According to ML-r2SCAN meta-GGA, Zr2TiVN4 (R-3m) has a bulk modulus B of 250 GPa.
According to ML-r²SCAN with HSE06's shift, a-Ge₂₅Sb₆Te₅₀S₁₉ (at.%) (remark: a learned potential made the glass; this method failed a lab check) has a predicted Tauc gap of 0.75 eV.
At the ML-r2SCAN meta-GGA level, the Ru₂Ge (331) surface (Fm3̄m) shows a workfunction of 4.71 eV.
According to ML-HSE06 hybrid DFT, a neutral missing Te atom (VTe) in Be₃ZnIn₂Ag₂Te₈ (P3m1) (Te-rich) has a defect formation energy of 1.58 eV.
At the ML-r²SCAN+rVV10 level, the LaPd₃Zn₂ (041) surface (Cmmm) shows a workfunction of 3.79 eV.
At the ML-r2SCAN meta-GGA level, Fe₄₉Ti₁₈W₁₂B₂₁ amorphous alloy (at.%) (remark: a learned potential made the glass) shows a mass density of 8.48 g/cm³.
According to ML-r²SCAN+rVV10 with HSE06 band edges, In(101) deposited on LaGaO₃(120) has a barrier height ΦBn of 2.01 eV.
According to ML-r2SCAN meta-GGA, ZrCoC (P6̄2m) has a ρ(300 K) of 70 uOhm cm.
At the ML-GW (G0W0 from r²SCAN) level, TiB₂Pb₉O₁₄ (P4) shows a predicted E_gap of 3.44 eV.
At the ML-r2SCAN meta-GGA level, Sr₃Si₄In₄ (Immm) shows a predicted E_gap of 0.00 eV.
According to ML-r2SCAN meta-GGA, a-Hf₀.₅₈Ba₀.₄₂O₁.₀₃₅N₀.₃₆₄ (remark: a learned potential made the glass) has a low-frequency dielectric constant of 16.6.
According to ML-HSE06 hybrid DFT, Bi₃B₆Y₁₄ (P1) has a predicted E_gap of 0.00 eV.